Estimates for ideal, clean interfaces

According to surrogate r²SCAN+rVV10, hexagonal YB2(10-11) grown on cubic Rb2O(110) (remark: this method failed a lab check: work of separation) has a separation work of 1.4 J/m2.